Surrogate-model predictions

Crystal  Case  Functional  Migration barrier [eV]
monoclinic hafnium(IV) oxide  interstitial Ag diffusion, q = 0  estimated HSE06  2.09